Neither calculated nor measured, every value below is a machine-learned model's estimate of what the named method would find. Some random noise has been added.

For the binding energy (neutral pair from neutral constituents, positive means attraction) of interstitial palladium complexed with a tin dopant on a silicon site in zinc-blende SiGe (an ordered alloy), ML-estimated HSE06 yields about 0.2 eV.
Note on As on Ge's site next to interstitial Ag in diamond-cubic Ge (Fd-3m): binding energy E<sub>b</sub> (neutral pair from neutral constituents, positive = bound) with ML-estimated HSE06 is about 0.4 eV.
Within the ML-estimated r²SCAN+rVV10 approximation, the interfacial work of separation for the Ru (0001)/Ta$_{2}$C (01$\bar{1}$2) junction incorporating 9.9e14 hydrogen atoms per square centimetre (remark: this method has passed no lab check, and failed one on pairs that react) takes the value about 3.4 J m-2.
Estimated relaxed separation work for Pd-terminated PdCoO$_{2}$ (0001) covered first with 3/4 ML of carbon and then with Fe (110) (remark: this method has passed no lab check, and failed one on pairs that react) (ML-estimated r²SCAN+rVV10): 4.6 J m-2.
Within the ML-estimated r2SCAN approximation, the interfacial segregation energy for one tantalum atom in an interstitial position at the plane of contact between LaSi$_{2}$ and SiGe (110) (remark: an idealized interface) takes the value -2.21 eV.
Modelling Ta_i-Na_Zr in ordered Hf0.5Zr0.5O2 (Pc, #7, ordered mixed crystal) with ML-estimated HSE06, one finds that the complex binding energy for neutral defects (positive means attraction) is 9.3 eV.
The value we adopt for the ML-estimated HSE06 interstitial detachment energy (cost of moving the added interstitial far from the cluster, all species neutral) of a cluster of three B substituted next to a vacancy in diamond cubic Si (Fd-3m) after capturing interstitial carbon is about 3.4 eV.
Checked the ML-estimated r2SCAN minimum segregation energy (interface minus semiconductor interior, at the most favourable site) for an interstitial gold atom in the interfacial region of Zr$_{5}$Pb$_{3}$/Si (001) (remark: an idealized interface) and got about -2.9 eV.
Within ML-estimated r2SCAN, the best-site segregation energy (interface minus semiconductor interior) for an interstitial carbon atom at the interface between Nb$_{5}$Si$_{3}$ (relaxed from COD 1528784) and SiGe (001) (remark: an idealized interface) comes to -3.0 eV.
In the case of the Pt$_{3}$In/Si (001) heterointerface hosting the sulfur interstitial (remark: an idealized interface), the interfacial segregation energy (energy at the preferred interface site, taking the semiconductor interior as zero) from ML-estimated r2SCAN is about -2.12 eV.
The ML-estimated r2SCAN functional places the segregation energy for a substitutional phosphorus atom at the V$_{3}$Rh/Ge (111) interface (remark: an idealized interface) at about -1.24 eV.
Modelling the Na_i–O_i complex in zinc-blende ZnSe (F-43m, cubic) with ML-estimated HSE06, one finds that the binding energy (positive if they attract) (between neutral defects) is 2.1 eV.
The ML-estimated HSE06 value of the binding energy (positive if they attract) (between neutral defects) for the vacancy-W pair (V_Zn–W_Zn) in zinc telluride is 2.3 eV.
We report the ML-estimated r2SCAN energy of segregation (dopant at the optimal interface site minus dopant in the semiconductor) for magnesium at a site normally held by Si sitting between the Ca film and the Si (001) surface (remark: an idealized interface) as about -2.6 eV.
The table lists the ML-estimated HSE06 interstitial trapping energy for interstitial vanadium attached to a cluster of three Ga substituted next to a vacancy in Ge (remark: all defects neutral) as 2.41 eV.
Within the ML-estimated r²SCAN+rVV10 approximation, the relaxed work of separation (cost per unit area of detaching the film, with the impurity on the more favourable face) for Sr (001) bonded to Zr-terminated ZrB$_{2}$ (0001) with a sheet density of 1.2e15 magnesium atoms per cm² in between (remark: this method has passed no lab check, and failed one on pairs that react) takes the value about 1.22 J m-2.
The predicted separation energy per unit area (after relaxation, impurity kept on the side that minimizes the energy) for an interface holding zirconium at a coverage of 0.44 ML between Sn (100) and NbO (110) (remark: not checked against measurements), using ML-estimated r2SCAN, is 2.5 J m-2.
